Estimated by a model fitted to DFT

formula & method & remark & interfacial work of separation [J/m2] \\
\hline
LiPb(01-12) [R-3m]/V₃Sb(110) [Pm-3n] interface & ML-predicted r²SCAN+rVV10 & - & 2.71 \\
In(110) [I4/mmm]/Ti₅Se₄(100) [I4/m] interface & ML-predicted r²SCAN+rVV10 & - & 1.07 \\
Zr-terminated aluminium diboride-structured ZrB₂(0001) covered by Ta(110) & ML-predicted r²SCAN+rVV10 & this method has passed no lab check, and failed one on pairs that react & 4.6 \\
YPd₃(110) [Pm-3m]/Ba₃In₂O₆(001) [I4/mmm] interface & ML-predicted r²SCAN+rVV10 & this method failed a lab check: work of separation & 1.35 \\
GaF₃(01-12) [R-3c]/NaLuS₂(10-14) [R-3m] interface & ML-predicted r²SCAN+rVV10 & - & 0.56 \\
W(110) on MgF2(100) (rutile structure) & ML-predicted r²SCAN+rVV10 & this method failed a lab check: a work of adhesion's change between two substrates & 0.65 \\
rhombohedral trifluoride-structured AlF₃(01−12) covered by Na(110) & ML-predicted r²SCAN+rVV10 & this method failed a lab check: a work of adhesion's change between two substrates & 0.73 \\
Ni(111) [Fm-3m]/YCuS₂(100) [Pnma] interface & ML-predicted r²SCAN+rVV10 & this method failed a lab check: work of separation & 1.76 \\
MoP(10-11) [P-6m2]/RbCaF₃(110) [Pm-3m] interface & ML-predicted r²SCAN+rVV10 & this method failed a lab check: work of separation & 0.92 \\
I4/mcm Mo5Si3(110) on P63/mmc Lu(0001) & ML-predicted r²SCAN+rVV10 & - & 3.66 \\
Cmcm V2B3(010) on F-43m ZnS(110) & ML-predicted r²SCAN+rVV10 & this method failed a lab check: work of separation & 1.96 \\
LuRh₂(111) [Fd-3m]/SnO(001) [P4/nmm] interface & ML-predicted r²SCAN+rVV10 & this method failed a lab check: work of separation & 1.94 \\
Nb₃Au(100) [Pm-3n]/W(100) [Pm-3n] interface & ML-predicted r²SCAN+rVV10 & - & 6.46 \\
Re(0001) [P6₃/mmc]/Nb₃Au(100) [Pm-3n] interface & ML-predicted r²SCAN+rVV10 & - & 4.65 \\
I4/m Hf5Te4(100) on R-3m Y2C(10-14) & ML-predicted r²SCAN+rVV10 & - & 0.98 \\
Nb₃S₄(10-10) [P6₃/m]/K₂SnCl₆(100) [Fm-3m] interface & ML-predicted r²SCAN+rVV10 & this method failed a lab check: work of separation & 0.8 \\
LaB₆(111) [Pm-3m]/Tl₂PtCl₆(111) [Fm-3m] interface & ML-predicted r²SCAN+rVV10 & this method failed a lab check: work of separation & 0.64 \\
Fm-3m CoSi2(110) on Pm-3n Nb3Pt(100) & ML-predicted r²SCAN+rVV10 & - & 4.27 \\
Fd-3m TiW(110) [bcc (110)] on Fm-3m VN(100) & ML-predicted r²SCAN+rVV10 & - & 3.67 \\
NbC(100) [Fm-3m]/TiO(20-1) [C2/m] interface & ML-predicted r²SCAN+rVV10 & - & 2.38 \\
anti-rutile-structured Ti₂N(111) covered by RuAl(110) & ML-predicted r²SCAN+rVV10 & this method has passed no lab check, and failed one on pairs that react & 3.66 \\
Hf(10-10) [P6₃/mmc]/FePt(101) [P4/mmm] interface & ML-predicted r²SCAN+rVV10 & - & 4.37 \\